Estimates from a network trained on simulations for real and hypothetical materials (not calculations)

Ca<sub>3</sub>Al<sub>4</sub>Zn<sub>6</sub>Ga<sub>2</sub>Ge<sub>6</sub> (space group R-3) by ML-DFT (r2SCAN) -> electron-phonon resistivity at 300 K 34.2 μΩ·cm
osmium platinum antimonide (OsPtSb<sub>6</sub>) (space group C2/m) by ML-DFT (r2SCAN) -> electron-phonon resistivity at 300 K 66 μΩ·cm
Co2FeB2 (space group P4/mbm) by ML-DFT (PBEsol) -> electron-phonon resistivity at 300 K 24.4 μΩ·cm
lithium titanium manganese nitride (Li<sub>4</sub>Ti<sub>9</sub>MnN<sub>12</sub>) (space group P2/c) by ML-DFT (r2SCAN) -> electron-phonon resistivity at 300 K 76 μΩ·cm
TbZnBe intermetallic (space group P-6m2) by ML-DFT (r2SCAN) -> electron-phonon resistivity at 300 K 35.8 μΩ·cm
scandium zirconium nitride (Sc<sub>2</sub>ZrN<sub>3</sub>) (space group Immm) by ML-PBEsol + spin-orbit coupling -> electron-phonon resistivity at 300 K 10.4 μΩ·cm
CaAl2InGe4 (space group P-3m1) by ML-DFT (r2SCAN) -> electron-phonon resistivity at 300 K 37.9 μΩ·cm
lutetium iron cobalt silicide (LuFeCoSi<sub>2</sub>) (space group I-4m2) by ML-DFT (r2SCAN) -> electron-phonon resistivity at 300 K 11.6 μΩ·cm
Ta3W2Ru (space group Pm) by ML-DFT (r2SCAN) -> electron-phonon resistivity at 300 K 9.2 μΩ·cm
Th<sub>7</sub>Co<sub>3</sub> intermetallic (space group P6<sub>3</sub>mc) by ML-DFT (r2SCAN) -> electron-phonon resistivity at 300 K 205 μΩ·cm
V<sub>2</sub>RuPt intermetallic (space group Cmmm) by ML-DFT (r2SCAN) -> electron-phonon resistivity at 300 K 18.9 μΩ·cm
LaSiC6 (space group P2/m) by ML-DFT (PBEsol) -> electron-phonon resistivity at 300 K 14.5 μΩ·cm
molybdenum monoarsenide (space group Cmcm) by ML-PBEsol + spin-orbit coupling -> electron-phonon resistivity at 300 K 52 μΩ·cm
hafnium zirconium thallium selenide (Hf<sub>3</sub>Zr<sub>9</sub>TlSe<sub>8</sub>) (space group Fmmm) by ML-DFT (PBEsol) -> electron-phonon resistivity at 300 K 62 μΩ·cm
TlNi3Pd4Pt9 (space group P-3m1) by ML-PBEsol + spin-orbit coupling -> electron-phonon resistivity at 300 K 17.0 μΩ·cm
strontium terbium mercury antimonide (SrTb<sub>3</sub>Hg<sub>2</sub>Sb<sub>5</sub>) (space group R3m) by ML-DFT (r2SCAN) -> electron-phonon resistivity at 300 K 67 μΩ·cm
Hf<sub>3</sub>C<sub>2</sub>As (space group P6<sub>3</sub>/mmc) by ML-DFT (r2SCAN) -> electron-phonon resistivity at 300 K 21.1 μΩ·cm
chromium selenide (Cr<sub>3</sub>Se<sub>2</sub>) (space group I4/mmm) by ML-DFT (r2SCAN) -> electron-phonon resistivity at 300 K 63 μΩ·cm
TaPd5Te (space group P4/mmm) by ML-PBEsol + spin-orbit coupling -> electron-phonon resistivity at 300 K 57 μΩ·cm
W<sub>8</sub>InMn<sub>4</sub> intermetallic (space group C2/m) by ML-DFT (r2SCAN) -> electron-phonon resistivity at 300 K 79 μΩ·cm
CdSn2As2 (space group R3m) by ML-DFT (r2SCAN) -> electron-phonon resistivity at 300 K 59 μΩ·cm
BaCo (space group P63/mmc) by ML-DFT (r2SCAN) -> electron-phonon resistivity at 300 K 46.3 μΩ·cm
C15 ScCo<sub>2</sub> by ML-DFT (r2SCAN) -> electron-phonon resistivity at 300 K 28.6 μΩ·cm
Ca<sub>3</sub>ErCdGa<sub>4</sub>Ag (space group C2/m) by ML-DFT (r2SCAN) -> electron-phonon resistivity at 300 K 44.5 μΩ·cm
palladium gold silicide (Pd<sub>8</sub>AuSi<sub>2</sub>) (space group Immm) by ML-DFT (PBEsol) -> electron-phonon resistivity at 300 K 10.3 μΩ·cm
magnesium vanadium cobalt boride (Mg<sub>2</sub>VCo<sub>5</sub>B<sub>2</sub>) (space group P4/mbm) by ML-DFT (r2SCAN) -> electron-phonon resistivity at 300 K 22.1 μΩ·cm
FePt<sub>5</sub>Zn<sub>4</sub> intermetallic (space group P4/mmm) by ML-DFT (PBEsol) -> electron-phonon resistivity at 300 K 6.1 μΩ·cm
Ti5InGa4 (space group P4/mbm) by ML-DFT (PBEsol) -> electron-phonon resistivity at 300 K 32.1 μΩ·cm
Sc3B3Rh5 (space group Cmmm) by ML-PBEsol + spin-orbit coupling -> electron-phonon resistivity at 300 K 33.7 μΩ·cm
titanium manganese iron silicide (TiMnFeSi) (space group Cm) by ML-DFT (r2SCAN) -> electron-phonon resistivity at 300 K 82 μΩ·cm
manganese phosphide (Mn<sub>3</sub>P) (space group Fm-3m) by ML-DFT (PBEsol) -> electron-phonon resistivity at 300 K 67 μΩ·cm
Zr3AlC (space group Pm-3m) by ML-DFT (r2SCAN) -> electron-phonon resistivity at 300 K 43.8 μΩ·cm